Estimates, from a fitted model

# ML-estimated unit-cell parameter a [Å]; ML-estimated rigidity [GPa]; ML-estimated bulk modulus [gigapascals]; ML-estimated volume per atom [Å³]; ML-estimated θ_D [K]
Al3Sc0.91Ti0.09 (space group Pm-3m) = 4.047 68 89 17.16 590
Hf0.038V0.0369Si2Mo0.8861 (space group P6/mmm) = 4.222 154 205 13.52 700
Mn2Eu3Ca2Sr2O12 (space group I4/mmm) = 4.959 73 134 12.87 430
NaGeP (space group P4/nmm) = 3.706 26.2 42.2 22.0 350
Zn8Co1.2Pd3.8 (space group I-43m) = 8.92 49.4 135 14.04 320
NiTbAsO (space group P4/nmm) = 3.861 44.7 105 15.47 280
Al0.8Zn0.2 (space group Fm-3m) = 4.934 30.7 75 16.68 390
Si0.6Ge0.4C (space group F-43m) = 4.316 186 220 10.95 910
Ta9BMo4 (space group P6_3/mmc) = 7.25 95 239 16.41 320
Ni2Tl5CeP12O24 (space group Pn-3) = 11.90 21.6 37.9 15.31 280
InSr3K3As4 (space group P6_3mc) = 9.66 17.0 30.6 31.6 220
TiYbSi (space group P4/nmm) = 4.048 45.1 79 19.92 310
Al4Cr2Hf (space group I4/mmm) = 6.62 86 126 15.21 480
As5Pb2Se2 (space group P-3m1) = 4.754 24.5 48.6 24.9 190
Cu7Fe2 (space group P-62m) = 4.945 49.3 138 11.96 330
GaRbSe2 (space group R-3m) = 9.28 11.0 22.1 30.6 170
NdBa12 (space group I4/mmm) = 7.86 5.9 9.8 60.6 110
Nb0.08Ti4.984Ge2.559Al0.377 (space group P6_3/mcm) = 7.75 80 132 16.23 450
Cs0.9Na0.1MgF3 (space group Pm-3m) = 5.210 34.0 57 15.41 370
Ag4HoB4 (space group P4_2/nmc) = 7.05 58 131 13.31 340
RbEr0.97Nd0.03O2 (space group R-3m) = 3.463 53 89 16.85 350
Mn5Si0.75P0.25B2 (space group I4/mcm) = 5.736 115 166 10.22 590
TiHI (space group P4/nmm) = 3.680 19.4 27.7 19.06 220
Cu2.03Zn1.04Ge0.66Sn0.031Si0.279Se4 (space group I-4) = 5.622 28.8 68 21.6 270
PrIn1.66Cu0.34 (space group P63/mmc) = 7.70 34.5 62 25.4 230
S3ZnH6O10 (space group R-3) = 8.69 16.1 26.2 10.56 360
Mo3K2SeO12 (space group P6_3) = 7.46 17.6 37.9 15.00 280
LaCu0.92O0.08Ge (space group P63/mmc) = 4.320 43.5 82 21.7 300
EuNi1.97As1.94P0.06 (space group I4/mmm) = 4.065 39.9 73 16.72 230
Si2SF6 (space group P4_32_12) = 6.86 9.4 11.1 16.42 250
KV2SbO8 (space group P-3) = 5.632 22.1 32.8 15.32 330
AgHfP2 (space group I4mm) = 3.705 57 119 17.31 320